Surrogate-model predictions

alpha-quartz SiO₂ [#154], As_Si-Hf_Si associate
functional: ML-predicted HSE06
association energy for (As_Si-Hf_Si)⁻¹ from As_Si⁻¹ + Hf_Si⁰ (positive if bound): 0.81 eV

wurtzite GaN [P63mc], Na on Ga's site next to interstitial N
functional: surrogate HSE06
remark: shallow levels aren't counted
trap level Et − Ev (0/−1): 1.48 eV